Surrogate-model predictions

{"compound": "orthorhombic MoGe2(001) on a SiC(111)B [F-43m] substrate", "method": "ML-predicted r2SCAN+rVV10", "remark": "this method failed a lab check: work of separation", "work of separation (WoS) [J/m2]": 3.23}
{"compound": "orthorhombic CuSe2(001) on a rhombohedral RbTmS2(10-11) substrate", "method": "ML-predicted r2SCAN+rVV10", "remark": "this method failed a lab check: work of separation", "work of separation (WoS) [J/m2]": 0.62}
{"compound": "body-centered cubic K(110) on a cubic TaN(100) substrate", "method": "ML-predicted r2SCAN+rVV10", "work of separation (WoS) [J/m2]": 0.52}
{"compound": "hexagonal MoSe2(0001) on an orthorhombic CaZrO3(010) substrate", "method": "ML-predicted r2SCAN+rVV10", "work of separation (WoS) [J/m2]": 0.53}
{"compound": "cubic Mo3Si(100) on a fcc Cu(110) substrate", "method": "ML-predicted r2SCAN+rVV10", "work of separation (WoS) [J/m2]": 4.01}
{"compound": "γ-Ni(100) on a B1 LiH(100) substrate", "method": "ML-predicted r2SCAN+rVV10", "remark": "this method failed a lab check: work of separation", "work of separation (WoS) [J/m2]": 1.84}
{"compound": "rutile-type IrO2(101) on a D03 LaMg3(111) substrate", "method": "ML-predicted r2SCAN+rVV10", "work of separation (WoS) [J/m2]": 4.97}
{"compound": "Pm-3m TiRu(110) on C2221 BaNb2O6(010)", "method": "ML-predicted r2SCAN+rVV10", "remark": "this method failed a lab check: work of separation", "work of separation (WoS) [J/m2]": 1.81}